Rough figures, taken from calculations and perturbed at random.

The approximate HSE06 result for the metastable (+3/+2) charge transition level above the VBM of C on O's site next to Mg on Hf's site in monoclinic HfO2 (P21/c) is about 1.9 eV.
For the interface between largely disordered MoPb and HfO2, with 4.5 O/nm² at the interface (remark: a learned potential made the glass), approximate r²SCAN gives the work of separation with slabs frozen at the interface geometry as about 2.1 J m-2.
The approximate r2SCAN+rVV10 with HSE06 band edges functional places the electron barrier from Sb2Te2Se into SnSb2Te4 for the SnSb2Te4/Sb2Te2Se vdW heterojunction at 0.11 eV.
The approximate r2SCAN+rVV10 with HSE06 band edges value of the electron barrier from AlGaAs2 into ScVO4 for I41/amd ScVO4(101) on P-4m2 AlGaAs2(112) [zincblende (110)] is about -0.8 eV.
For reference, the approximate PBE0 association energy (Hf_Zr^{0} + Y_Zr^{-1} -> (Hf_Zr–Y_Zr)^{-1}, energy cost of separating the pair) for Hf on Zr's site next to Y on Zr's site in monoclinic ZrO2 (P21/c) is about 0.07 eV.
We report the approximate HSE06 association energy (neutral pair from neutral constituents, energy cost of separating the pair) for the complex formed by S replacing As and a Ga vacancy defect in CuAu-type InGaAs2 (ordered mixed crystal) (remark: S_As–v_Ga(0) may not be converged; v_Ga can rearrange into a lower defect) as 0.98 eV.
In this work, the hole barrier from WTe2 into Mo0.5W0.5Se2 for the Mo0.5W0.5Se2/WTe2 vdW heterojunction (remark: this method failed a lab check: barrier for holes) at the approximate r2SCAN+rVV10 with HSE06 band edges level is about 0.71 eV.
Approximate r2SCAN+rVV10 with HSE06 band edges puts the n-type Schottky barrier height for Pt3Sn(111) on CaCO3(10−14) (calcite structure) at 4.8 eV.
The approximate r2SCAN+rVV10 with HSE06 band edges prediction for the electron barrier from HfNBr into SiH of the SiH/HfNBr vdW heterojunction is about 1.54 eV.
Modelling the complex formed by an O vacancy defect and a Si vacancy defect in zircon-type ZrSiO4 (remark: v_O–v_Si can rearrange into a lower defect) with approximate PBE0, one finds that the (−2/−3) charge transition level above the VBM is about 6.4 eV.
With approximate r2SCAN+rVV10 with HSE06 band edges, the hole barrier from PtSSe into PtSeTe for PtSeTe on PtSSe (remark: this method failed a lab check: barrier for holes) is about -1.0 eV.
